compound  space group  theory  estimated least direct gap slope with log volume [eV]
SnSiF6  P-1  ML-DFT (r2SCAN)  0.0
Na3SbO4  P4122  ML-DFT (r2SCAN)  -4.5
CaFe3F6  Pmn21  ML-DFT (r2SCAN)  -0.6
NiInCrO4  P-1  ML-r2SCAN+U  -2.7